The following values are all machine-learning estimates of the named functional's results, rather than calculations or measurements. Some random noise has been added.

Note on interstitial S sitting between the Cd film and the Si(111) surface (remark: an idealized interface): interfacial dopant segregation energy with surrogate r2SCAN is -3.22 eV.
Q: What is the surrogate r2SCAN solute segregation energy (energy with the dopant at its preferred interface site less that with it in the semiconductor) for a single In atom replacing Si located at the Si(110)/ScCo (relaxed from COD 1523971) boundary (remark: an idealized interface)? A: -1.2 eV.
When an interface between W and SiGe(110) containing one Na atom in an interstitial position (remark: an idealized interface) is treated with surrogate r2SCAN, the dopant segregation energy (best interface site relative to the semiconductor interior, negative if the interface is preferred) is about -1.66 eV.
With exchange and correlation described by surrogate r2SCAN, the segregation energy per dopant atom for Zn at a site normally held by Si at the plane of contact between PdCu3 (relaxed from COD 5910109) and SiGe(110) (remark: an idealized interface) is about -1.29 eV.
The entry for substitutional Be on the Si site at an interface site in the RhGe (MnP type)/SiGe(110) stack (remark: an idealized interface) records the surrogate r2SCAN bulk-to-interface segregation energy as -0.59 eV.
For In on the Ge sublattice at the interface between Ni3Sn4 and Ge(110) (remark: an idealized interface), the segregation energy (best interface site versus semiconductor bulk, negative values favour pile-up) at the surrogate r2SCAN level of theory is about -1.2 eV.
If you need the segregation energy (negative when the best interface site is more stable than a site inside the semiconductor) for the Ga-on-Si substitution at the interface between Bi and Si(001) (remark: an idealized interface), surrogate r2SCAN gives -0.7 eV.
Surrogate r2SCAN interface segregation energy for interstitial F at the plane of contact between amorphous HfO2 and Ge(001) (remark: an idealized interface; a learned potential made the glass): -1.5 eV.
The surrogate r2SCAN dopant segregation energy for a single N atom replacing Si located at the Si(110)/HfMo2 boundary (remark: an idealized interface) is about -3.3 eV.
The interfacial segregation energy (energy at the preferred interface site, taking the semiconductor interior as zero) obtained with surrogate r2SCAN for Ti at an interstitial site at the interface of Fe3Si (D03) on Si(111) (remark: an idealized interface) is -4.0 eV.
For one F atom in an interstitial position located at the SiGe(001)/amorphous Hf0.9Si0.1O1.45N0.36 boundary (remark: an idealized interface; a learned potential made the glass), the interface segregation energy expected from surrogate r2SCAN is -1.6 eV.
If you need the best-site segregation energy for the CaGe2/Si(111) heterointerface hosting a single F interstitial (remark: an idealized interface), surrogate r2SCAN gives about -2.47 eV.
As for a single Au interstitial at the Y3Si5 (AlB2 type with ordered vacancies)/Ge(110) interface (remark: an idealized interface), the segregation energy (negative when the best interface site is more stable than a site inside the semiconductor) with surrogate r2SCAN comes out at about -3.62 eV.
The surrogate r2SCAN value of the best-site segregation energy for a substitutional Be atom where PtSn2 meets Si(001) (remark: an idealized interface) is about -2.1 eV.
